Machine-learning estimates, not calculations

| crystal | space group | case | functional | remark | result |
|---|---|---|---|---|---|
| wurtzite GaN | - | Na_Ga-V_Ga complex | estimated HSE06 | shallow levels aren't counted | -1/-2 level relative to the VBM 2.11 eV |
| α-Al2O3 | R-3c | complex of Sn substituting for Al and substitutional Zr on the Al site at nearest-neighbour separation | ML-HSE06 | - | binding energy for Sn_Al(-1) + Zr_Al(-1) → Sn_Al–Zr_Al(-2) 1.04 eV |